Properties predicted by machine learning for real and hypothetical materials (not first-principles results).

According to an ML model of a dielectric-dependent hybrid with spin–orbit coupling, the interface of KNbO3 with LaAlO3 grown on LaGaO3(001) (remark: this method failed a lab check) has an electron barrier from the first layer into the second of 2.54 eV.

According to an ML model of a dielectric-dependent hybrid with spin–orbit coupling, the interface of β-AlGaO3 with β-Al1.5In0.25Ga0.25O3 grown on β-AlIn0.5Ga0.5O3(010) (remark: this method failed a lab check) has an electron barrier from the first layer into the second of -0.09 eV.

At the ML model of a dielectric-dependent hybrid with spin–orbit coupling level, PbTi0.25Ge0.75O3/Ba0.5Pb0.5Zr0.75Ge0.25O3 on AgNbO3(001) (remark: this method failed a lab check) shows an electron barrier from the first layer into the second of 1.41 eV.

At the ML model of a dielectric-dependent hybrid with spin–orbit coupling level, the interface of LaLuO3 with Ba0.5Pb0.5SnO3 grown on Ba0.5Pb0.5Hf0.75Ge0.25O3(001) (remark: this method failed a lab check) shows an electron barrier from the first layer into the second of -3.99 eV.

At the ML model of a dielectric-dependent hybrid with spin–orbit coupling level, LaScO3/NaSbO3 on Ba0.5Ca0.5TiO3(001) (remark: this method failed a lab check) shows an electron barrier from the first layer into the second of -3.74 eV.

At the ML model of a dielectric-dependent hybrid with spin–orbit coupling level, the interface of β-In0.25Ga1.75O3 with β-Al0.75In0.5Ga0.75O3 grown on β-In0.25Ga1.75O3(001) (remark: this method failed a lab check) shows an electron barrier from the first layer into the second of 0.25 eV.

At the ML model of a dielectric-dependent hybrid with spin–orbit coupling level, the interface of β-Al0.75In0.5Ga0.75O3 with β-Al1.25In0.25Ga0.5O3 grown on β-Al0.75Ga1.25O3(001) (remark: this method failed a lab check) shows an electron barrier from the first layer into the second of 0.69 eV.

According to an ML model of a dielectric-dependent hybrid with spin–orbit coupling, the interface of β-Al0.75In0.5Ga0.75O3 with β-AlIn0.5Ga0.5O3 grown on β-Al0.25Ga1.75O3(−201) (remark: this method failed a lab check) has an electron barrier from the first layer into the second of 0.10 eV.

According to an ML model of a dielectric-dependent hybrid with spin–orbit coupling, the interface of BiScO3 with SrSnO3 grown on PbSnO3(001) (remark: this method failed a lab check) has an electron barrier from the first layer into the second of -0.57 eV.

At the ML model of a dielectric-dependent hybrid with spin–orbit coupling level, Sr0.5Pb0.5ZrO3/LaGa0.25Sc0.75O3 on PbSnO3(001) (remark: this method failed a lab check) shows an electron barrier from the first layer into the second of 1.23 eV.

At the ML model of a dielectric-dependent hybrid with spin–orbit coupling level, the interface of K0.5Na0.5Ta0.5Sb0.5O3 with BaTiO3 grown on SrTiO3(001) (remark: this method failed a lab check) shows an electron barrier from the first layer into the second of -1.38 eV.

According to an ML model of a dielectric-dependent hybrid with spin–orbit coupling, the interface of AgNbO3 with BaZrO3 grown on Ba0.5Sr0.5HfO3(001) (remark: this method failed a lab check) has an electron barrier from the first layer into the second of 2.09 eV.

At the ML model of a dielectric-dependent hybrid with spin–orbit coupling level, β-AlGaO3/β-In0.5Ga1.5O3 on β-Al0.5In0.5GaO3(001) (remark: this method failed a lab check) shows an electron barrier from the first layer into the second of -1.05 eV.

At the ML model of a dielectric-dependent hybrid with spin–orbit coupling level, the interface of NaNb0.75Sb0.25O3 with LaAl0.5Sc0.5O3 grown on KTaO3(001) (remark: this method failed a lab check) shows an electron barrier from the first layer into the second of 2.94 eV.

At the ML model of a dielectric-dependent hybrid with spin–orbit coupling level, the interface of β-Al1.5In0.5O3 with β-Al0.75In0.5Ga0.75O3 grown on β-Al0.75In0.5Ga0.75O3(−201) (remark: this method failed a lab check) shows an electron barrier from the first layer into the second of -0.73 eV.

At the ML model of a dielectric-dependent hybrid with spin–orbit coupling level, La0.5Y0.5ScO3/NaTaO3 on SrHfO3(001) (remark: this method failed a lab check) shows an electron barrier from the first layer into the second of -2.20 eV.

According to an ML model of a dielectric-dependent hybrid with spin–orbit coupling, the interface of La0.5Y0.5Al0.5In0.5O3 with K0.5Ag0.5SbO3 grown on KTa0.25Nb0.75O3(001) (remark: this method failed a lab check) has an electron barrier from the first layer into the second of -4.04 eV.

According to an ML model of a dielectric-dependent hybrid with spin–orbit coupling, the interface of β-In0.25Ga1.75O3 with β-AlIn0.5Ga0.5O3 grown on β-Al0.75Ga1.25O3(−201) (remark: this method failed a lab check) has an electron barrier from the first layer into the second of 0.30 eV.

According to an ML model of a dielectric-dependent hybrid with spin–orbit coupling, β-Al0.5Ga1.5O3/β-Al0.75In0.25GaO3 on β-AlIn0.25Ga0.75O3(−201) (remark: this method failed a lab check) has an electron barrier from the first layer into the second of 0.19 eV.

At the ML model of a dielectric-dependent hybrid with spin–orbit coupling level, the interface of β-Al0.5In0.5GaO3 with β-Al0.25Ga1.75O3 grown on β-Al2O3(010) (remark: this method failed a lab check) shows an electron barrier from the first layer into the second of 0.49 eV.

At the ML model of a dielectric-dependent hybrid with spin–orbit coupling level, KTa0.75Nb0.25O3/PbHfO3 on SrHf0.5Sn0.5O3(001) (remark: this method failed a lab check) shows an electron barrier from the first layer into the second of 0.85 eV.

At the ML model of a dielectric-dependent hybrid with spin–orbit coupling level, the interface of CaTiO3 with CaSnO3 grown on SrTiO3(001) (remark: this method failed a lab check) shows an electron barrier from the first layer into the second of 0.48 eV.

At the ML model of a dielectric-dependent hybrid with spin–orbit coupling level, the interface of β-AlIn0.5Ga0.5O3 with β-In0.25Ga1.75O3 grown on β-Ga2O3(010) (remark: this method failed a lab check) shows an electron barrier from the first layer into the second of -0.27 eV.

At the ML model of a dielectric-dependent hybrid with spin–orbit coupling level, the interface of β-In0.25Ga1.75O3 with β-Al0.25In0.5Ga1.25O3 grown on β-AlIn0.5Ga0.5O3(010) (remark: this method failed a lab check) shows an electron barrier from the first layer into the second of -0.04 eV.

According to an ML model of a dielectric-dependent hybrid with spin–orbit coupling, the interface of β-Al1.25Ga0.75O3 with β-Al1.5Ga0.5O3 grown on β-Al1.5Ga0.5O3(010) (remark: this method failed a lab check) has an electron barrier from the first layer into the second of 0.19 eV.

According to an ML model of a dielectric-dependent hybrid with spin–orbit coupling, the interface of LaScO3 with Ba0.5Sr0.5TiO3 grown on YScO3(001) (remark: this method failed a lab check) has an electron barrier from the first layer into the second of -2.70 eV.

At the ML model of a dielectric-dependent hybrid with spin–orbit coupling level, the interface of PbTiO3 with K0.5Ag0.5SbO3 grown on PbSnO3(001) (remark: this method failed a lab check) shows an electron barrier from the first layer into the second of -1.91 eV.

At the ML model of a dielectric-dependent hybrid with spin–orbit coupling level, the interface of β-Al1.25In0.5Ga0.25O3 with β-Al0.5In0.25Ga1.25O3 grown on β-Al0.75Ga1.25O3(−201) (remark: this method failed a lab check) shows an electron barrier from the first layer into the second of -0.31 eV.

According to an ML model of a dielectric-dependent hybrid with spin–orbit coupling, the interface of PbSnO3 with Ba0.5Sr0.5TiO3 grown on LaAl0.25Sc0.75O3(001) (remark: this method failed a lab check) has an electron barrier from the first layer into the second of -0.13 eV.

At the ML model of a dielectric-dependent hybrid with spin–orbit coupling level, the interface of β-Al1.25In0.25Ga0.5O3 with β-AlIn0.5Ga0.5O3 grown on β-Al0.75Ga1.25O3(−201) (remark: this method failed a lab check) shows an electron barrier from the first layer into the second of -0.54 eV.

According to an ML model of a dielectric-dependent hybrid with spin–orbit coupling, the interface of β-Al0.75Ga1.25O3 with β-AlGaO3 grown on β-Al0.25Ga1.75O3(010) (remark: this method failed a lab check) has an electron barrier from the first layer into the second of 0.31 eV.

At the ML model of a dielectric-dependent hybrid with spin–orbit coupling level, the interface of NaTa0.75Nb0.25O3 with K0.5Ag0.5Nb0.25Sb0.75O3 grown on SrTiO3(001) (remark: this method failed a lab check) shows an electron barrier from the first layer into the second of -0.85 eV.